Surrogate-model predictions for materials that may not exist

## CaSc$_6$Zn$_2$AsSe$_5$ (C2/m)
ML-r2SCAN results
bulk modulus: 72 GPa

## CoCu$_4$Ir$_2$Pt (P2$_1$/m)
ML-r2SCAN results
bulk modulus: 222 GPa

## CsNaH$_8$Au$_2$S$_8$ (C2/c)
ML-r2SCAN+rVV10 results
bulk modulus: 14.0 GPa

## K$_2$ThSb$_2$Cl (P2$_1$)
ML-r2SCAN+rVV10 results
bulk modulus: 25.4 GPa